Surrogate-model predictions for known or invented materials:

When LaYb<sub>4</sub>YNiRu (Amm2) is calculated with ML-r2SCAN meta-GGA, the imaginary part of the dielectric constant due to interband transitions at 2 eV is 19.0.